| compound | symmetry | system | theory | remark | midgap formation energy [eV] |
|---|---|---|---|---|---|
| Ga2TeS2 | Cc | Mg on Ga's site, in the growth that favours it most | ML-r2SCAN+rVV10 with HSE06 band edges | further charges may be stable | 0.7 |
| K2Pt2V2OS7 | Pmn21 | point defect v(O), at the allowed chemical potentials that minimize its formation energy | ML-r2SCAN with HSE06 band edges | further charges may be stable | 1.2 |
| Si3P4 | P-43m | point defect As(P), at the allowed chemical potentials that minimize its formation energy | ML-r2SCAN with HSE06 band edges | further charges may be stable | 0.2 |
| Sr6Te5Se | C2/m | point defect Sr(Te), at the allowed chemical potentials that minimize its formation energy | ML-r2SCAN+rVV10 with HSE06 band edges | further charges may be stable | 1.6 |